Estimated by a model fitted to DFT

{"formula": "Fm-3m SnTe(100) on Fm-3m LiCl(100)", "xc": "ML-predicted r²SCAN+rVV10", "work per unit area to separate the interface into two free surfaces [J m-2]": 0.24}
{"formula": "YB2(11-20)/ScGe2(001) stack", "xc": "ML-predicted r²SCAN+rVV10", "work per unit area to separate the interface into two free surfaces [J m-2]": 2.36}
{"formula": "Sr(111) on Al-ended Ti3AlC2(0001) (312 MAX structure)", "xc": "ML-predicted r²SCAN+rVV10", "remark": "this method has passed no lab check, and failed one on pairs that react", "reversible work per unit area to separate the interface into two free surfaces [J m-2]": 1.6}
{"formula": "PrN(100)/NaH(100) stack", "xc": "ML-predicted r²SCAN+rVV10", "work per unit area to separate the interface into two free surfaces [J m-2]": 0.42}